Surrogate-model predictions

compound, space group, case, theory, remark, result
diamond cubic Si, Fd-3m, O on Si's site next to interstitial Be, surrogate HSE06 hybrid DFT, shallow levels aren't counted, acceptor level (0/−1) above E_v 1.11 eV
polar orthorhombic HfO₂, Pca2₁, K interstitial next to an O antisite on the Hf site, ML-HSE06 hybrid DFT, -, binding energy of the complex (energy released on pairing) for O_Hf⁻⁴ + Kᵢ⁺¹ -> (O_Hf–Kᵢ)⁻³ 2.3 eV
wurtzite ZnO, P63mc, Fe on Zn's site next to Re on Zn's site, ML-HSE06 hybrid DFT, shallow levels aren't counted, transition level (+4/+3) above E_v 0.37 eV
zinc-blende GaP, F4̄3m, "diffusion of interstitial Be, charge state 0", ML-estimated r2SCAN meta-GGA, -, migration barrier 0.81 eV
3C-SiC, F4̄3m, "Bi–vacancy pair moving on the Si sublattice, charge state +3", estimated HSE06 hybrid DFT, -, migration barrier 7.3 eV
α-quartz SiO₂, P3₂21, "diffusion of interstitial vanadium, charge state +1", ML-estimated HSE06 hybrid DFT, -, migration barrier 0.74 eV
2H-WSe2, P63/mmc, Ba on W's site next to P on Se's site, ML-HSE06 hybrid DFT, -, binding energy of the complex (energy released on pairing) for Ba_W⁻¹ + P_Se⁻¹ -> (Ba_W–P_Se)⁻² -0.03 eV
alpha-Al₂O₃, -, Nb substituting for Al next to In substituting for Al, estimated HSE06 hybrid DFT, shallow levels aren't counted, double acceptor level (−1/−2) above E_v 7.37 eV
c-In₂O₃, -, Li interstitial next to N substituting for O, ML-estimated HSE06 hybrid DFT, -, binding energy of the complex (energy released on pairing) for neutral defects 1.19 eV
zinc-blende BAs, F4̄3m, "diffusion of interstitial Hf, charge state 0", ML-predicted HSE06 hybrid DFT, -, migration barrier 2.53 eV
CuAu-type In₀.₅Ga₀.₅As, -, "O substituting for As next to Be substituting for In, ordered alloy", ML-predicted HSE06 hybrid DFT, -, binding energy of the complex (energy released on pairing) for neutral defects 1.04 eV
monoclinic ZrO₂, P2₁/c, Mo substituting for Zr next to As substituting for O, ML-HSE06 hybrid DFT, -, binding energy of the complex (energy released on pairing) for Fermi level in the middle of the gap 1.48 eV
alpha-SnO, -, Cl interstitial next to Sb substituting for Sn, ML-HSE06 hybrid DFT, -, binding energy of the complex (energy released on pairing) for neutral defects 0.79 eV
cuprite Cu₂O, -, Si substituting for Cu next to Na substituting for Cu, ML-predicted HSE06 hybrid DFT, -, binding energy of the complex (energy released on pairing) for Na_Cu⁰ + Si_Cu⁰ -> (Na_Cu–Si_Cu)⁰ 0.25 eV
α-quartz GeO₂, P3₁21, "Se–vacancy pair moving on the O sublattice, charge state +2", ML-estimated HSE06 hybrid DFT, -, migration barrier 3.01 eV
diamond-cubic Ge, Fd-3m, H on Ge's site next to interstitial Ni, estimated HSE06 hybrid DFT, -, binding energy of the complex (energy released on pairing) for Fermi level in the middle of the gap 0.57 eV
C, Fd-3m, B on C's site next to a vacancy of C, surrogate HSE06 hybrid DFT, shallow levels aren't counted, triple acceptor level (−2/−3) above E_v 4.78 eV
zircon-type HfSiO₄, -, Ga substituting for O next to C substituting for Si, ML-HSE06 hybrid DFT, shallow levels aren't counted, double acceptor level (−1/−2) above E_v 5.36 eV
monoclinic Ga₂O₃, -, Ni interstitial next to N substituting for O, ML-estimated HSE06 hybrid DFT, -, binding energy of the complex (energy released on pairing) for N_O⁻¹ + Niᵢ⁺¹ -> (N_O–Niᵢ)⁰ 0.81 eV
wurtzite GaN, P63mc, Br on N's site next to Cl on N's site, ML-estimated HSE06 hybrid DFT, -, binding energy of the complex (energy released on pairing) for neutral defects 0.15 eV
w-AlN, -, Si substituting for Al next to C substituting for Al, surrogate HSE06 hybrid DFT, shallow levels aren't counted, acceptor level (0/−1) above E_v 4.52 eV
Si2N2O, Cmc21, In on Si's site next to interstitial H, ML-estimated HSE06 hybrid DFT, -, binding energy of the complex (energy released on pairing) for In_Si⁰ + Hᵢ⁺¹ -> (In_Si–Hᵢ)⁺¹ 0.58 eV
beta-Si₃N₄, P6₃/m, Zr substituting for Si next to Nb substituting for Si, ML-predicted HSE06 hybrid DFT, shallow levels aren't counted, double acceptor level (−1/−2) above E_v 4.76 eV
zinc-blende GaSb, -, Ti substituting for Ga next to C substituting for Sb, ML-predicted HSE06 hybrid DFT, -, binding energy of the complex (energy released on pairing) for neutral defects 1.03 eV
2H-WS₂, P6₃/mmc, F interstitial next to In substituting for W, surrogate HSE06 hybrid DFT, -, binding energy of the complex (energy released on pairing) for In_W⁻² + Fᵢ⁻¹ -> (In_W–Fᵢ)⁻³ -0.76 eV